## CrNiRuAl (#216)
ML-r2SCAN meta-GGA results
spin polarization of the current: 88 %

## Mn₇Ru₆ (#166)
ML-r2SCAN meta-GGA results
spin polarization of the current: 2 %

## ZnCo₃Ni₁₄ (#129)
ML-r2SCAN meta-GGA results
spin polarization of the current: 63 %

## EuNi₉Si₂ (#141)
ML-r2SCAN meta-GGA results
spin polarization of the current: -15 %

## K3Np3TiHg9F24 (P-6m2)
ML-r2SCAN+rVV10 results
spin polarization of the current: 7 %

## TcFe₃ (#62)
ML-r2SCAN meta-GGA results
spin polarization of the current: 4 %

## VCoZn₂ (#123)
ML-r2SCAN meta-GGA results
spin polarization of the current: 14 %

## KFeCo₃Pt₃ (#8)
ML-r2SCAN meta-GGA results
spin polarization of the current: 54 %

## Ba₇Ir₁₂B₁₂ (#166)
ML-r2SCAN meta-GGA results
spin polarization of the current: 4 %

## YNiIr2Si2 (I-4m2)
ML-r2SCAN meta-GGA results
spin polarization of the current: 12 %

## CFe₆Al₆ (#147)
ML-r2SCAN meta-GGA results
spin polarization of the current: 41 %

## Mn3Pt4Ga (I4/mmm)
ML-r2SCAN meta-GGA results
spin polarization of the current: 29 %

## Ba₈Ca₁₀Hf₉Cu (#123)
ML-r2SCAN meta-GGA results
spin polarization of the current: -2 %

## PuAm₂O₆ (#164)
ML-r2SCAN+U results
spin polarization of the current: 98 %

## Nd₂HfTi₃Fe₃Co₃ (#216)
ML-r2SCAN meta-GGA results
remark: 4f moments left out
spin polarization of the current: 31 %

## Fe4Te3Pd (Pmma)
ML-r2SCAN meta-GGA results
spin polarization of the current: 46 %